The numbers that follow are not calculations or measurements: all are machine-learned estimates of what the specified method would give. Some random noise has been added.

Density functional theory with ML-predicted HSE06 puts the pair dissociation energy (energy needed to split the neutral pair into isolated neutral defects) for Co at an interstitial site with Na occupying one Si site as its nearest neighbour in Si at 2.6 eV.
The ML-predicted HSE06 association energy (energy released on pairing, with all species neutral) for a complex of Nb substituting for Si and Cd at a site normally held by Ge at nearest-neighbour separation in SiGe, ordered as zinc blende (the real alloy is random) is about 1.0 eV.
For the interstitial trapping energy of the Ge3V cluster in silicon after capturing interstitial Sc (remark: all defects neutral), ML-predicted HSE06 yields 3.2 eV.
Question: For a film of Ir(111) on spinel-type ZnGa2O4(001) with C at 0.38 monolayer coverage at the interface (remark: not checked against measurements), what is the impurity-modified work of separation in ML-predicted r2SCAN? Answer: 0.73 J/m².
